Surrogate-model predictions for real and hypothetical materials (not calculations):

Calculations on triclinic Tc2Ba3O8 [P-1, no. 2] with ML-r²SCAN yield an estimated electronic band gap of 0.76 eV.

With ML-r2SCAN+rVV10, we obtain for a (01-18) slab of rhombohedral Sc4Te3 [R-3m, no. 166] a work function φ of 3.25 eV.

With ML-r2SCAN+rVV10, we obtain for a (100) slab of monoclinic Sr4PBr5 [C2/m, no. 12] a valence band maximum below the vacuum level of 4.45 eV.

With ML-r2SCAN+rVV10 with HSE06 band edges, we obtain for P on H's site in C6H10O6 [C2] (in the growth that favours it most) (remark: further charges may be stable) a formation energy (EF = Eg/2) of 2.31 eV.